- double-layer Ti2PSe2: ML-r2SCAN+rVV10 (remark: this method failed a lab check) interlayer separation energy 0.374 J/m²
- Cs6Mn3CdGe2Br18 (space group P-1): ML-r2SCAN+U+rVV10 ΔHf -1.45 eV atom⁻¹
- C6H4CsIrO3 (space group P2_1/c), Va_Ir: ML-DD-RSH-CAM (remark: further charges may be stable) transition level ε(-1/0) measured from the VBM 3.34 eV
- Rb2CeNi3S6 (space group Fmmm): ML-r2SCAN r2SCAN electronic dielectric constant 7.08
- TbAuZnAs2 (space group P3m1): ML-r2SCAN bulk modulus K 84 GPa
- Li2KTaS4 (space group P4mm): ML-HSE06 predicted band gap 3.14 eV
- amorphous P73Co17B10: ML-r2SCAN (remark: a learned potential made the glass) mass density 4.10 g/cm3
- strontium zirconate (100) [Pm-3m]/barium oxide (100) [Fm-3m] heterojunction: ML-r2SCAN+rVV10 with HSE06 band edges valence band offset (film relative to the substrate) -0.32 eV